Machine-learning estimates for possibly hypothetical materials

Compound	Theory	Remark	Ideal work of separation [J m-2]
Pd(111) coating on TiAl-terminated Ti3AlC(111) (antiperovskite type)	ML-r²SCAN+rVV10	this method failed a lab check	5.51